Estimated by a model fitted to DFT

| Crystal | Case | Method | Binding energy (positive if they attract) (Fermi level at the valence band's top) [eV] |
|---|---|---|---|
| corundum (Al2O3) | Zn_Al-Na_i complex | ML-estimated HSE06 | -0.04 |